# Learned estimates of DFT results (not calculations)

[ML-r²SCAN+rVV10 shifted to the HSE06 gap] K₃TlBr₄ (space group I4/mmm, tetragonal): linear absorption coefficient (direct transitions, 589 nm) = 0.0 per μm